Estimated by a model fitted to DFT

| Compound | Functional | Ideal work of separation (W_sep) [J/m²] |
|---|---|---|
| Ni2In3(0001) (P-3m1) deposited on Cu3Ge(100) (Pmmn) | ML-predicted r2SCAN+rVV10 | 1.95 |